Surrogate-model predictions for materials that may not exist.

Calculations on Ti2Mn2Al6V3Ga4Ru (P4/mmm) with ML-r²SCAN yield an interband ε2 (1 eV) of 34.5.
With ML-r²SCAN, we obtain for Rh3MgO2 (Pmmn) an interband ε2 (1 eV) of 29.4.
With ML-r²SCAN, we obtain for ScPtB4 (Pbam) an interband ε2 (1 eV) of 25.3.
With ML-r²SCAN, we obtain for Tb4RhAl (P4/mmm) an interband ε2 (1 eV) of 33.6.
Calculations on BaCuAlSi2 (I-4m2) with ML-r²SCAN yield an interband ε2 (1 eV) of 17.2.
Calculations on ScTa2C3 (R3m) with ML-r²SCAN yield an interband ε2 (1 eV) of 14.2.
Calculations on La3Rh8Ag (R3m) with ML-r²SCAN yield an interband ε2 (1 eV) of 51.9.
Calculations on SrNb5Ga2 (Immm) with ML-r²SCAN yield an interband ε2 (1 eV) of 36.4.